| Crystal | Functional | Remark | Result |
|---|---|---|---|
| NaTa0.75Sb0.25O3/NaSbO3 on NdScO3(001) | an ML model of a dielectric-dependent hybrid + spin-orbit coupling | this method failed a lab check | CBO (NaSbO₃ − NaTa₀.₇₅Sb₀.₂₅O₃) -1.67 eV |
| a-Ge₃₂Ta₃.₆O₄₇.₇N₁₆.₈ | ML-r²SCAN+rVV10 | a learned potential made the glass | ΔEf -1.46 eV/atom |